the ZrN/SiGe(110) metal-semiconductor junction was studied in ML-r2SCAN with HSE06 band edges (remark: this method failed a lab check), where its barrier height ΦBn equals 0.75 eV. Within ML-r2SCAN with HSE06 band edges, the ScCo/6H-SiC(0001) metal-semiconductor junction (remark: this method failed a lab check) is found to have a barrier height ΦBn of 1.00 eV. Pd2As on BP(110) was studied in ML-r2SCAN with HSE06 band edges (remark: this method failed a lab check), where its barrier height ΦBn equals 1.31 eV. the TiPt3/4H-SiC(0001) metal-semiconductor junction was studied in ML-r2SCAN with HSE06 band edges (remark: this method failed a lab check), where its barrier height ΦBn equals 1.88 eV. the HfAl3/GaP(110) metal-semiconductor junction was studied in ML-r2SCAN with HSE06 band edges (remark: this method failed a lab check), where its barrier height ΦBn equals 1.11 eV. Li on β-Ga2O3(001) was studied in ML-r2SCAN with HSE06 band edges (remark: this method failed a lab check), where its barrier height ΦBn equals -0.26 eV. Within ML-r2SCAN with HSE06 band edges, the HfH2/SiGe(110) metal-semiconductor junction (remark: this method failed a lab check) is found to have a barrier height ΦBn of 0.58 eV. Within ML-r2SCAN with HSE06 band edges, the MgRh/ZnO(000-1) metal-semiconductor junction (remark: this method failed a lab check) is found to have a barrier height ΦBn of 0.10 eV. the Nb3Rh/Ga2AsP(001) metal-semiconductor junction was studied in ML-r2SCAN with HSE06 band edges (remark: this method failed a lab check), where its barrier height ΦBn equals 0.97 eV. the Zr3In/SiGe(110) metal-semiconductor junction was studied in ML-r2SCAN with HSE06 band edges (remark: this method failed a lab check), where its barrier height ΦBn equals 0.52 eV. the ZrGe2/β-Ga2O3(-201) metal-semiconductor junction was studied in ML-r2SCAN with HSE06 band edges (remark: this method failed a lab check), where its barrier height ΦBn equals -0.12 eV. the HfN/diamond(111) metal-semiconductor junction was studied in ML-r2SCAN with HSE06 band edges (remark: this method failed a lab check), where its barrier height ΦBn equals 4.41 eV. the Nb3Ge/AlGaSb2(001) metal-semiconductor junction was studied in ML-r2SCAN with HSE06 band edges (remark: this method failed a lab check), where its barrier height ΦBn equals 0.55 eV. the La5Si3/GaN(0001) metal-semiconductor junction was studied in ML-r2SCAN with HSE06 band edges (remark: this method failed a lab check), where its barrier height ΦBn equals 0.42 eV. the Ti3Ir/β-Ga2O3(100) metal-semiconductor junction was studied in ML-r2SCAN with HSE06 band edges (remark: this method failed a lab check), where its barrier height ΦBn equals 0.08 eV. Within ML-r2SCAN with HSE06 band edges, W2B on β-Ga2O3(001) (remark: this method failed a lab check) is found to have a barrier height ΦBn of 0.35 eV.